Surrogate-model predictions

[ML-r2SCAN] ZrO2 in P42/nmc, Au migration by the interstitial mechanism, tetragonal, charge +3: hopping barrier for long-range diffusion = 2.27 eV
[ML-estimated r2SCAN] rhombohedral LiTaO3, interstitial H atom carrying total charge -1: migration barrier = 0.72 eV
[ML-predicted r2SCAN] Ge, diffusing Nb interstitials in charge state +2, diamond-cubic: migration barrier = 1.67 eV
[ML-estimated r2SCAN] InP in F-43m, Au migration by the interstitial mechanism, zinc-blende, charge +1: migration barrier = 0.65 eV
[estimated r2SCAN] Al2O3 in R-3c, mobile interstitial Y in charge state +1, corundum: migration barrier = 2.51 eV
[surrogate r2SCAN] ZnTe, Ru_int carrying total charge +2, zinc-blende: migration barrier = 0.79 eV
[ML-estimated r2SCAN] In2O3, mobile interstitial Cr, q = +2, bixbyite: activation energy for migration = 1.1 eV
[estimated r2SCAN] Y3Al5O12 in Ia-3d, +3 state of N_O–V_O pair, garnet: migration energy = 1.26 eV
[ML-predicted r2SCAN] YOF in R-3m, Ti migration by the interstitial mechanism, rhombohedral, charge +3: kinetic barrier to long-range diffusion = 1.86 eV
[estimated r2SCAN] GaSb, W on interstitial sites in the 0 charge state, zinc-blende: kinetic barrier to long-range diffusion = 1.04 eV
[ML-r2SCAN] LaAlO3 in R-3c, barium migration by the interstitial mechanism, rhombohedral, charge +2: rate-limiting migration barrier = 1.83 eV
[ML-predicted r2SCAN] 4H-SiC, N in interstitial configuration with charge +2: rate-limiting migration barrier = 2.2 eV
[surrogate r2SCAN] NiSi2 in Fm-3m, vacancy-mediated Hf diffusion, fluorite-type, on Ni's site, paired with a vacancy of Ni: diffusion barrier = 2.94 eV
[estimated r2SCAN] AlAs, Br on interstitial sites in charge state -1, zinc-blende: migration barrier = 1.15 eV
[ML-HSE06] BAs, Pt(i) [0], zinc-blende: hopping barrier for long-range diffusion = 1.22 eV
[surrogate r2SCAN] C, Br atom at an interstitial site in the 0 charge state, diamond-cubic: migration enthalpy = 4.98 eV
[ML-estimated HSE06] ZnO in P63mc, Co migration by the interstitial mechanism, wurtzite, charge +3: migration barrier = 1.14 eV
[ML-predicted r2SCAN] GaN in P63mc, S interstitial carrying total charge +2, wurtzite: migration enthalpy = 1.21 eV
[ML-r2SCAN] BN in F-43m, Se(N) diffusing via V(N) carrying total charge +2, zinc-blende: diffusion barrier = 6.32 eV
[ML-HSE06] ZnS, Zn-site Sn with an adjacent Zn vacancy, q = 0, zinc-blende: migration energy = 1.66 eV
[ML-predicted HSE06] TiO2, Y on the Ti site paired with a Ti vacancy, q = -5, anatase: long-range migration barrier = 2.35 eV
[ML-r2SCAN] fluorite CaF2, Re_Ca with a neighbouring V_Ca carrying total charge -2: migration barrier = 2.56 eV
[ML-r2SCAN] Cu2O, interstitial N atoms carrying total charge -1, cuprite: migration barrier = 1.08 eV
[ML-predicted HSE06] AlN in P63mc, vacancy-mediated Li_Al (V_Al partner) carrying total charge -5, wurtzite: migration barrier = 2.09 eV